# Properties predicted by machine learning for possibly hypothetical materials

ML-r²SCAN predicts that CsEuIrH6 [No. 216] has a mean electron mass of 0.75 m_e.
ML-r²SCAN gives Na2TiP2 [Ibam] a mean electron mass of 1.60 m_e.
ML-r²SCAN predicts that barium sulfate (BaSO4) [No. 88] has a mean electron mass of 0.74 m_e.
ML-r²SCAN predicts that La3CuO5 [P21/c] has a mean electron mass of 1.67 m_e.
ML-r2SCAN+rVV10 gives W3ThTe4Se4 [No. 9] a mean electron mass of 0.99 m_e.
ML-r2SCAN, over all directions gives Cs2Mg2O3 [No. 199] a mean electron mass of 0.41 m_e.
ML-r²SCAN gives ordered K1.5Li0.5GeS2O [No. 1] a mean electron mass of 0.51 m_e.
ML-r²SCAN predicts that Cd4Ga6MoO16 [No. 217] has a mean electron mass of 0.37 m_e.
ML-r2SCAN+rVV10 predicts that Ba3Sr3Al4P8 [P42/mnm] has a mean electron mass of 0.57 m_e.
ML-r2SCAN+rVV10 predicts that C16H24AgKN4O12 [No. 87] has a mean electron mass of 9.2 m_e.
ML-HSE06 with spin-orbit coupling where it matters, over all directions gives ordered SrLa3SbSe3.5S0.5 [No. 10] a mean electron mass of 0.39 m_e.
ML-r²SCAN gives Cd3Nb2O8 [Cmce] a mean electron mass of 0.46 m_e.